- Mn3Co10Ni3B8 (Amm2): ML-r²SCAN volume-normalized absorption cross section of a small nanosphere in water (400–700 nm) 14 μm²/μm³
- monoclinic Sr$_7$CaGa$_9$Ni$_7$ (P2, monoclinic): ML-r²SCAN volume-normalized absorption cross section of a small nanosphere in water (400–700 nm) 23 μm²/μm³